Machine-learning estimates

ML-r²SCAN+rVV10 run on two-layer PdTe slab (remark: this method failed a lab check) finished: work of separation = 0.761 J/m²
ML-r²SCAN run on ScNb (space group Pmma), (011) surface plane finished: surface energy = 1.61 J/m²
ML-r²SCAN+rVV10 run on Mo4Sc3CoY4O24 (space group P1), (101) surface plane finished: surface energy = 1.21 J/m²
an ML model of the study of adsorption in HSE06 (starting from r²SCAN's structures) run on Tb4Si2O7S3 (space group I41/amd), (100) surface plane finished: adsorption energy of F by HSE06 = -0.28 eV
ML-r²SCAN with HSE06's shift run on amorphous Ga13La19Sb9Te59 (remark: a learned potential made the glass; this method failed a lab check) finished: predicted Tauc gap = 1.17 eV
an ML model of a learned potential run on Ge9As24Sb15Se52 glass finished: density = 4.57 g/cm³
ML-r²SCAN run on Cu3Y6NaK2F27 (space group P21/m) finished: mean electron mass = 23.5 electron masses
ML-r²SCAN run on Sn4PbO10 (space group P-421m), (100) surface plane finished: ionization potential = 7.72 eV
ML-r²SCAN run on LaIn2Sn2PdPt2 (space group R-3m) finished: resistivity at 300 K = 18.6 μΩ cm
ML-r²SCAN run on CoF3 (space group Pm-3m) finished: energy of formation = -2.11 eV per atom
ML-r²SCAN+rVV10 run on Na3In2GaTe6 (space group I-42d), (001) surface finished: surface energy = 0.40 J/m²
ML-HSE06 run on LaLi2SF7 (space group P-1) finished: electronic permittivity = 2.27